Learned estimates of DFT results for real and hypothetical materials.

compound  theory  interfacial energy [J m-2]
ZrGe deposited on Ga2AsSb (001)  ML-r²SCAN  0.55
Hf3Rh5 deposited on Ge (111)  ML-r²SCAN  0.59
Yb3Ge5 deposited on 3C-SiC (001)  ML-r²SCAN  1.95
Er5Ga3 deposited on SiGe (001)  ML-r²SCAN  -0.65
ScAg4 deposited on AlP (001)  ML-r²SCAN  0.53
Er3Si5 deposited on 4H-SiC (000-1)  ML-r²SCAN  1.36
ZrB2 deposited on 3C-SiC (110)  ML-r²SCAN  3.11
TiB deposited on 4H-SiC (0001)  ML-r²SCAN  1.71